Properties predicted by machine learning (not calculations)

At the ML-RPBE level, the (0001) surface plane of Ag3Fr3As2 in R-3m, no. 166 shows a ΔE_H (RPBE) of 0.9 eV. According to ML-RPBE, the (0001) surface of Zr2Pt12Sb7 in P-6 has a ΔE_H (RPBE) of -0.3 eV. According to ML-RPBE, the (103) surface of GaRh2Si2 in I4/mmm has a ΔE_C (RPBE) of 3.3 eV. At the ML-RPBE level, the (103) surface of ScNi2Si2 in I4/mmm shows a ΔE_H (RPBE) of -0.2 eV.